Learned estimates of DFT results (not simulated directly).

When Sn(100) on V2O5(001) (shcherbinaite structure) is calculated with ML-r2SCAN+rVV10 (remark: this method failed a lab check), the interface separation energy is 0.69 J/m². We ran ML-r2SCAN+rVV10 on Pt(001) on Pd2Si(11−21) (Fe2P structure) (remark: this method failed a lab check) and found that its interface separation energy is 4.00 J/m². When TiB (101) covered by Cd (0001) is calculated with ML-r2SCAN+rVV10 (remark: this method failed a lab check), the interface separation energy is 1.98 J/m². When Ti-ended Ti2SnC (0001) covered by Pb (001) is calculated with ML-r2SCAN+rVV10 (remark: this method failed a lab check), the interface separation energy is 2.67 J/m². When V2C (111) covered by Y (0001) is calculated with ML-r2SCAN+rVV10 (remark: this method failed a lab check), the interface separation energy is 3.19 J/m². We ran ML-r2SCAN+rVV10 on C49-type TiSi2 (001) covered by Ni (111) (remark: this method failed a lab check) and found that its interface separation energy is 4.33 J/m². We ran ML-r2SCAN+rVV10 on ZnTiO3 (10−14) covered by Pd (001) (remark: this method failed a lab check) and found that its interface separation energy is 1.27 J/m². We ran ML-r2SCAN+rVV10 on Au(111) on ZrSi(210) (FeB structure) (remark: this method failed a lab check) and found that its interface separation energy is 2.57 J/m². We ran ML-r2SCAN+rVV10 on MoB (110) covered by Ti (0001) (remark: this method failed a lab check) and found that its interface separation energy is 4.98 J/m². When Ta-ended ε-TaN-type TaN (0001) covered by AgMg (110) is calculated with ML-r2SCAN+rVV10 (remark: this method failed a lab check), the interface separation energy is 3.53 J/m². We ran ML-r2SCAN+rVV10 on B-ended W2B (001) covered by CuAu (101) (remark: this method failed a lab check) and found that its interface separation energy is 2.93 J/m². When Ta2O5 (110) covered by CoAl (110) is calculated with ML-r2SCAN+rVV10 (remark: this method failed a lab check), the interface separation energy is 1.21 J/m². When TaN-ended ε-TaN-type TaN (11−21) covered by Nb (110) is calculated with ML-r2SCAN+rVV10 (remark: this method failed a lab check), the interface separation energy is 3.78 J/m². When NbC (001) covered by Ir (111) is calculated with ML-r2SCAN+rVV10 (remark: this method failed a lab check), the interface separation energy is 3.54 J/m². When TaN-ended Ta2N (10−11) covered by Sn (100) is calculated with ML-r2SCAN+rVV10 (remark: this method failed a lab check), the interface separation energy is 1.68 J/m². When Ni2Si (210) covered by Na (110) is calculated with ML-r2SCAN+rVV10 (remark: this method failed a lab check), the interface separation energy is 1.54 J/m². We ran ML-r2SCAN+rVV10 on TiAl-ended Ti3AlC (111) covered by AgMg (110) (remark: this method failed a lab check) and found that its interface separation energy is 2.82 J/m². When NbB (111) covered by Cr (110) is calculated with ML-r2SCAN+rVV10 (remark: this method failed a lab check), the interface separation energy is 4.39 J/m². When TiN(001) on Li2CO3(001) (zabuyelite structure) is calculated with ML-r2SCAN+rVV10 (remark: this method failed a lab check), the interface separation energy is 0.51 J/m². When MgSiN2 (100) covered by CuZn (110) is calculated with ML-r2SCAN+rVV10 (remark: this method failed a lab check), the interface separation energy is 1.77 J/m². When Ca-ended CaTiO3 (010) covered by RuAl (110) is calculated with ML-r2SCAN+rVV10 (remark: this method failed a lab check), the interface separation energy is 1.13 J/m². When Au(001) on Si-ended La2SiO5(010) (X1 oxyorthosilicate structure) is calculated with ML-r2SCAN+rVV10 (remark: this method failed a lab check), the interface separation energy is 0.72 J/m². We ran ML-r2SCAN+rVV10 on C54-type TiSi2 (010) covered by Al3Sc (111) (remark: this method failed a lab check) and found that its interface separation energy is 2.53 J/m². We ran ML-r2SCAN+rVV10 on VSi-ended V3Si (001) covered by Ir (111) (remark: this method failed a lab check) and found that its interface separation energy is 5.37 J/m². We ran ML-r2SCAN+rVV10 on Ta2C (01−12) covered by Ga (010) (remark: this method failed a lab check) and found that its interface separation energy is 3.12 J/m². When Pt-ended PtCoO2 (0001) covered by Mg (0001) is calculated with ML-r2SCAN+rVV10 (remark: this method failed a lab check), the interface separation energy is 5.05 J/m². When LiYF4 (112) covered by Cu (001) is calculated with ML-r2SCAN+rVV10 (remark: this method failed a lab check), the interface separation energy is 0.48 J/m². When Cd(0001) on SiO2(110) (rutile structure) is calculated with ML-r2SCAN+rVV10 (remark: this method failed a lab check), the interface separation energy is 0.52 J/m². We ran ML-r2SCAN+rVV10 on WB (112) covered by Pd (001) (remark: this method failed a lab check) and found that its interface separation energy is 4.28 J/m². We ran ML-r2SCAN+rVV10 on Pd2Si (11−21) covered by Al (001) (remark: this method failed a lab check) and found that its interface separation energy is 2.68 J/m². We ran ML-r2SCAN+rVV10 on Cu3Au(111) on TiC(110) (rock salt structure) (remark: this method failed a lab check) and found that its interface separation energy is 3.31 J/m². We ran ML-r2SCAN+rVV10 on LaInO3 (001) covered by CuZn (110) (remark: this method failed a lab check) and found that its interface separation energy is 1.35 J/m².